VAg2F6 (P21/c) by ML-r²SCAN+U => me* 23.2 m_0
Mn3V2SiPd3O16 (P-1) by ML-DFT-r2SCAN => me* 2.9 m_0
Na2ZnCl5 (P4/mmm) by ML-r²SCAN+U+rVV10 => me* 1.88 m_0
Ta2EuO6 (Pnma) by ML-DFT-r2SCAN => me* 1.73 m_0
H9C6N11O3 (P-1) by ML-r²SCAN+rVV10 => me* 10.7 m_0
GaAlLa10Se16 (I-4) by ML-r²SCAN+rVV10 => me* 1.34 m_0
Gd2NI3 (Pbcn) by ML-DFT-r2SCAN => me* 5.8 m_0
Ag2PtO3 (C2/m) by ML-DFT-r2SCAN => me* 0.57 m_0